* RhScNa (P4/nmm): ML-r²SCAN hyperbolic window width 0.000 eV
* ScTa3(PO4)6 (R3): ML-HSE refractive index 1.70
* Al3NiBa (Cmcm): ML-r²SCAN universal anisotropy index A^U 0.70
* TcCa2RbH6 (Fm-3m): ML-r²SCAN+SOC spin-splitting coefficient αVB 0.0000 eV Å